Surrogate-model predictions

formula, symmetry, system, method, result
bulk 2H-WS2, -, Ge interstitial [0], surrogate HSE06, kinetic barrier to long-range diffusion 0.94 eV
garnet Y3Al5O12, -, interstitial C atoms with charge +4, estimated r2SCAN, migration barrier 1.44 eV
rutile TiO2, -, Sn_i [+2], ML-r2SCAN, migration energy 1.39 eV
BN, F-43m, "Br atom at an interstitial site [+1], zinc-blende", surrogate HSE06, hopping barrier for long-range diffusion 2.94 eV
wurtzite ZnO, -, mobile interstitial In in charge state +3, ML-estimated HSE06, activation energy for migration 1.12 eV
4H-SiC, -, I on C moving with a neighbouring V_C carrying total charge -1, ML-estimated HSE06, diffusion barrier 4.39 eV
ordered zinc-blende Si0.5Ge0.5, -, "interstitial vanadium diffusion, q=+1", estimated r²SCAN, migration barrier 1.11 eV
zinc-blende GaSb, -, P interstitial [0], ML-estimated HSE06, migration energy 0.67 eV
InGaAs2, -, "-2 state of Se_As with a neighbouring V_As, ordered zinc-blende", surrogate r2SCAN, migration barrier 2.59 eV
Si, Fd-3m, "Ti_Si–V_Si pair carrying total charge +2, diamond-cubic", ML-HSE06, migration energy 1.87 eV
HfSiO4, I41/amd, "Ge interstitial carrying total charge -2, zircon-type", ML-r2SCAN, migration barrier 0.76 eV
bixbyite In2O3, -, substitutional As on the In sublattice diffusing with a In vacancy [-1], estimated HSE06, migration barrier 2.6 eV
Al2O3, -, "Cr in interstitial configuration with charge +1, θ-phase", estimated r2SCAN, diffusion barrier 0.43 eV
Cu2O, Pn-3m, "Sb on interstitial sites [+5], cuprite", surrogate r2SCAN, long-range migration barrier 1.28 eV
tetragonal ZrO2, -, "interstitially diffusing N, q = -1", ML-estimated HSE06, diffusion barrier 1.23 eV
YF3, Pnma, "interstitial Br, q = +1, orthorhombic", ML-HSE06, migration energy 0.98 eV